Values estimated by a neural network for materials that may not exist (not calculations).

crystal, space group, system, functional, remark, result
YGa2 on N-terminated diamond(001), -, -, ML-r²SCAN, -, interfacial energy 2.19 J m⁻²
CaAg2AlS4, I-42m, (110) surface, ML-RPBE, -, WF 5.26 eV
ScTi2W, "P4/mmm, #123", -, ML-r²SCAN, -, Drude plasma frequency 3.66 eV
Sc3NS3, "Pnma, #62", "(100) surface, from the bulk band edges", ML-HSE06, -, ionization potential (IP) 5.90 eV
CdMoTeO6, "P-42_1m, #113", "In_Cd, in the growth environment that most promotes this defect", ML-r2SCAN+rVV10 with HSE06 band edges, further charges may be stable, ΔHf (EF = E_VBM + Eg/2) -0.31 eV
Rh(001) on NbSi2(11−21) (C40 structure), -, -, ML-r2SCAN+rVV10, this method failed a lab check, work of separation (WoS) 5.25 J m⁻²
AuSeO3, "P-1, #2", F_O, ML-r2SCAN+rVV10 with HSE06 band edges, further charges may be stable, (+1/0) donor level above the valence band 1.11 eV
Ti3Nb5Zn2Ge2N3, P-6m2, -, ML-PBEsol, -, electron-phonon resistivity at 300 K 65 μΩ-cm
HfTiNbTc, "F-43m, #216", -, ML-r²SCAN, -, electron-phonon resistivity at 300 K 36.7 μΩ-cm
Ga3AlN4, "Pm, #6", P_N, ML-r2SCAN with HSE06 band edges, further charges may be stable, (+1/0) donor level above the valence band 0.62 eV
alpha-Cr, -, single platinum impurity atom, ML-r²SCAN, -, heat of solution with respect to the pure elemental solute -0.20 eV
La3Y9As4C2, "P2_1/c, #14", -, ML-r2SCAN+rVV10, -, bulk modulus B 63 GPa
AgBS2, "I-42d, #122", Be_B, "an ML model of the study of a defect (r2SCAN+rVV10, against HSE06's band edges)", further charges may be stable, "defect formation energy (DFE) with EF at the center of the band gap, under defect-favoring growth conditions -0.38 eV"
La2Cu3Ge5, "Ibam, #72", (101) surface, an ML model of the study of adsorption in HSE06 (starting from r2SCAN+rVV10's structures), -, energy of oxygen adsorption with the Heyd–Scuseria–Ernzerhof (HSE06) functional -0.40 eV
CsAlSi3As4, P2, temperature: 300, ML-r2SCAN+rVV10, -, "average LTC at 300 K excluding isotope scattering, from r2SCAN Boltzmann transport calculations 3.5 W/m·K"
MnSi6H2O4N2·2H2O, "P-1, #2", -, ML-HSE06, -, high-frequency relative permittivity 2.67
CsSbAs, "C2, #5", -, ML-r2SCAN+rVV10, without LO-TO splitting, top zone-centre optical mode 232 1/cm
"alumina/crystalline Ir3HfN4 interface, interfacial oxygen 7 nm⁻²", -, -, ML-r²SCAN, a learned potential made the glass; this method failed a lab check, effective work function 5.64 eV
LaCd(100)/Al5C3N(0001) stack, -, -, ML-r2SCAN+rVV10, this method failed a lab check, work of interfacial separation 1.21 J m⁻²
spinel Co3O4, -, "neutral V_O, O-rich", ML-r²SCAN, -, defect formation energy 4.26 eV
Al6ZnHg2Se12, "I-4, #82", -, ML-r²SCAN, -, static εr 10.4
La(111) on AlN(11−20) (wurtzite structure), -, -, ML-r2SCAN+rVV10, this method failed a lab check, work of separation (WoS) 1.98 J m⁻²
Cs3ThF7, "Cm, #8", "interchange of one Cs atom and one Th atom, charge: 0", ML-r²SCAN, -, E_f (close antisite pair) 2.19 eV
ML bismuth telluride in contact with vanadium disulfide, -, -, ML-r2SCAN+rVV10 with HSE06 band edges, this method failed a lab check, Ec − EF at the interface 0.26 eV